Learned estimates of DFT results for known or invented materials:

| Crystal | Symmetry | Method | Effective mass of holes [m_e] |
|---|---|---|---|
| rhombohedral PdNp2ThK2Cs2Se8 | R3, No. 146 | ML-r2SCAN+rVV10 | 2.94 |